Product: Fe1.95Cu0.05O3
ML-estimated band gap: 2.08 electronvolts
Product: La5As1.5P0.5S9Cl3
ML-estimated band gap: 2.63 electronvolts
Product: BaMo3CuO8
ML-estimated band gap: 0.84 electronvolts
Product: Cd0.99Cu0.01Te
ML-estimated band gap: 1.90 electronvolts
Product: Hg0.58Ga0.8Sb0.42Te0.2
ML-estimated band gap: 0.56 electronvolts
Product: Ga1.85Cu0.18Se2.82
ML-estimated band gap: 1.89 electronvolts
Product: Ba0.25Sr0.75LaAgSe2S
ML-estimated band gap: 2.62 electronvolts
Product: Sc1.8Al0.2O3
ML-estimated band gap: 6.45 electronvolts
Product: K2Ca0.05Cd1.95O3 (P21/c)
ML-estimated band gap: 2.45 electronvolts
Product: PrSm3S6
ML-estimated band gap: 2.07 electronvolts
Product: Sr9Zn7I2O15
ML-estimated band gap: 3.05 electronvolts
Product: MgHfO3
ML-estimated band gap: 6.07 electronvolts